Machine-learning estimates, not calculations

Within estimated r2SCAN+rVV10, Li (100) on BaGeF<sub>6</sub> (11-20) (remark: this method failed a lab check: work of separation) is found to have an ideal work of separation of 2.18 J/m².
P63/mmc Ti2AlN(0001) on Fm-3m Na2Te(110) was studied in estimated r2SCAN+rVV10 (remark: this method failed a lab check: work of separation), where its ideal work of separation equals 1.38 J/m².
Within estimated r2SCAN+rVV10, CuInSe<sub>2</sub> (110) on ZrMo<sub>2</sub>O<sub>8</sub> (001) is found to have an ideal work of separation of 0.47 J/m².
Hf<sub>5</sub>Te<sub>4</sub> (110) on IrO<sub>2</sub> (100) was studied in estimated r2SCAN+rVV10, where its ideal work of separation equals 2.55 J/m².
Within estimated r2SCAN+rVV10, TiW (111) [bcc (111)] on TaN (10-11) [P-6m2] is found to have an ideal work of separation of 4.87 J/m².
Li(110) on Si-ended V3Si(111) (A15 structure) was studied in estimated r2SCAN+rVV10 (remark: this method has passed no lab check, and failed one on pairs that react), where its ideal work of separation equals 2.1 J/m².
Pm-3m Po(100) on P63/mcm Zr5Si3(10-10) was studied in estimated r2SCAN+rVV10, where its ideal work of separation equals 2.44 J/m².
Within estimated r2SCAN+rVV10, WC (10-10) on Bi<sub>12</sub>GeO<sub>20</sub> (110) (remark: this method failed a lab check: work of separation) is found to have an ideal work of separation of 0.55 J/m².
Within estimated r2SCAN+rVV10, Ge<sub>2</sub>ON<sub>2</sub> (110) on Lu<sub>2</sub>WO<sub>6</sub> (100) is found to have an ideal work of separation of 1.63 J/m².
Within estimated r2SCAN+rVV10, YbIn (110) on ScNiBi (110) (remark: this method failed a lab check: work of separation) is found to have an ideal work of separation of 1.84 J/m².
Within estimated r2SCAN+rVV10, Pm-3m LaMg(100) on Pnnm CrB4(100) is found to have an ideal work of separation of 3.97 J/m².
Within estimated r2SCAN+rVV10, Pm-3m AuZn(100) on P63/mmc Mo2GaC(0001) is found to have an ideal work of separation of 3.87 J/m².